Machine-learning estimates for real and hypothetical materials (not first-principles results).

1. monoclinic V5Pd2O12 [No. 13]: ML-r2SCAN+U elastic constant (C33) 273 GPa
2. monoclinic ordered Sr0.2Ba0.8 [No. 12]: ML-DFT-r2SCAN elastic constant (C33) 21 GPa
3. tetragonal InAgSe2 [No. 115]: ML-r2SCAN+rVV10 elastic constant (C33) 67 GPa
4. hexagonal Ni4UB [No. 191]: ML-DFT-r2SCAN elastic constant (C33) 328 GPa
5. monoclinic PdGa3Sc8Mg5Ca [No. 12]: ML-DFT-r2SCAN elastic constant (C33) 103 GPa
6. monoclinic PtY4Se7 [No. 12]: ML-DFT-r2SCAN elastic constant (C33) 91 GPa
7. orthorhombic Rb3SbSe4 [No. 62]: ML-r2SCAN+rVV10 and r2SCAN elastic constant (C33) 31 GPa
8. Ca4CuAgN2 [Amm2]: ML-DFT-r2SCAN elastic constant (C33) 99 GPa